Ta3VS8 (space group R-3m) was studied in ML-r2SCAN+rVV10, where its C11 equals 157 GPa.
ScZrPt6 (space group P4/mmm) was studied in ML-r²SCAN, where its C11 equals 334 GPa.
Na4Co3Ge3O12Br (space group P-43n) was studied in ML-r²SCAN, where its C11 equals 77 GPa.
Fe3Al3Sn2 (space group P-1) was studied in ML-r²SCAN, where its C11 equals 165 GPa.
Within ML-r²SCAN, Ta2Pd3Nb3 (space group Pmmm) is found to have a C11 of 270 GPa.
MgNiGeN (space group P4/nmm) was studied in ML-r²SCAN, where its C11 equals 186 GPa.
Sc4Co2Sn5 (space group P2/m) was studied in ML-r²SCAN, where its C11 equals 144 GPa.
Within ML-r²SCAN, BaMnSc2S5 (space group Cmcm) is found to have a C11 of 122 GPa.
Within ML-r²SCAN, Cu2NpHg2S (space group C2/m) is found to have a C11 of 96 GPa.
Within ML-r²SCAN, MnTi15 (space group P2221) is found to have a C11 of 170 GPa.
Within ML-r²SCAN, Ta2CMo5 (space group Fm-3m) is found to have a C11 of 483 GPa.
Within ML-r²SCAN, ordered Ba2.5Sr2.5La3MgZn3 (space group Immm) is found to have a C11 of 39 GPa.